Estimates, from a fitted model

For each compound: ML-estimated formation enthalpy [eV/atom]; ML-estimated temperature of fusion [kelvin]; ML-estimated volume per atom [Å³ per atom]
Rh0.5Ir0.5S1.92 is -0.53 1500 16.23
CeCaN2 is -1.6 2100 15.69
Zn4V3KO12 is -2.2 1200 12.92
CrPb2S5 is -0.52 1100 23.3
CuBa2O3 is -2.3 1800 17.09
EuBr3 is -2.0 880 30.1
ErH3 is -0.62 1400 9.24
CrO5RbSm is -2.6 1300 16.62
GaK3H6 is -0.27 690 16.67
Cu4Sb3 is -0.03 870 18.41
NbAl1.92Cu0.08 (space group No. 194) is -0.41 1800 16.08
N4F4 is -0.45 110 15.62
Au5Zr is -0.34 1400 17.52
RbHg3Br4Cl3 is -0.9 540 31.1
Pr2LiAsSe4S is -1.5 1200 23.9
Li3IO is -1.8 1100 15.59
Ce0.05Zr0.95C0.996 is -1.0 3400 13.47
Sr5O3 is -2.2 1500 29.0
Cu3AgS2 is -0.22 1100 16.63
Zn3Ce is -0.36 1200 19.84
GaAg3Se3 (space group No. 161) is -0.34 950 22.9
RhO3 is -0.54 920 11.03
Pb3Se7N3Cl5O22 is -0.73 580 16.52
Tc2Hg2S9 is -0.36 970 22.4
Rh4NiO7 (space group No. 63) is -1.0 1600 10.27
Sr1.9Ba0.1Mo3As2O2 is -1.4 1800 17.85
PtMgF6 (space group No. 148) is -2.4 950 12.27
AlNiCo2 is -0.31 1600 11.56
NdCa0.15Co0.85O2.985 is -2.7 2000 11.15
Rh2Se3 (space group No. 60) is -0.46 1300 17.84
Cs3AsS4 is -1.1 930 35.2
Nb6Rb3I17O is -1.0 890 34.7